Estimates for ideal, clean interfaces

Within ML-r2SCAN+rVV10, Mg2NF(101) on aluminum niobate (001) is found to have a work per unit area to separate the interface into two free surfaces of 1.14 J m-2.
lead(111) on pentatitanium trisilicide (10-11) was studied in ML-r2SCAN+rVV10, where its work per unit area to separate the interface into two free surfaces equals 2.04 J m-2.
Within ML-r2SCAN+rVV10, copper(111) on ScPdSb(100) (remark: this method failed a lab check: work of separation) is found to have a work per unit area to separate the interface into two free surfaces of 1.95 J m-2.
P63/mcm Y5Si3(0001) on R-3m Bi3Se4(0001) was studied in ML-r2SCAN+rVV10, where its work per unit area to separate the interface into two free surfaces equals 2.95 J m-2.